Properties predicted by machine learning for materials that may not exist (not first-principles results):

[ML-DFT (r2SCAN)] LaInSiGe (Pmmm): interband ε2 (1.25 eV) = 32.7
[ML-r2SCAN with spin–orbit coupling] CaSb2Te4 (R-3m): conduction spin splitting coefficient α = 0.0000 eV Å
[ML-DFT (r2SCAN)] ordered Sr0.5Ca0.5Sc2 (Immm): sunlight absorbed by an opaque piece = 42.1 %
[ML-DFT (r2SCAN)] Zn4MnO4S (Imm2), at 300 K: lattice thermal conductivity = 17.4 W/(m K)
[ML-hybrid DFT (HSE06)] Tl8H14N2O9Sr(100) (P21), from the bulk band edges: electron affinity = 2.25 eV
[ML-r2SCAN+rVV10] Sr3RaTi4O12 (C2): cohesive energy = 6.55 eV/atom
[ML-DFT (r2SCAN)] Hf2NiRhCu2Pd2 (P-4m2): absorption of a small sphere in water (400 to 700 nm) = 13.2 μm²/μm³
[ML-DFT (r2SCAN)] Ba2AgSi4Al3 (P-4m2): interband ε2 (2 eV) = 20.1